Machine-learning estimates, not calculations

According to surrogate r2SCAN+rVV10, TaGe2(0001) deposited on KAuO2(010) (remark: this method failed a lab check: work of separation) has an interface separation energy of 0.37 J m-2.